BeCrSiAg3Se6 (I-4) | ML-DFT-r2SCAN (remark: without LO-TO splitting) | top optical phonon 476 cm⁻¹
YAuO3 (Pbcm) | ML-DFT-r2SCAN (remark: without LO-TO splitting) | top optical phonon 688 cm⁻¹
C(SbF4)2 (C2/m) | ML-r²SCAN+U+rVV10 (remark: without LO-TO splitting) | top optical phonon 1256 cm⁻¹
Y3Po2B9O24 (P6_3mc) | ML-r²SCAN+U (remark: without LO-TO splitting) | top optical phonon 1471 cm⁻¹